crystal	symmetry	theory	vibrational contribution to the free energy at 600 K [meV/atom]
Ce2CuS5Sb	Ima2	ML-r2SCAN+rVV10	-160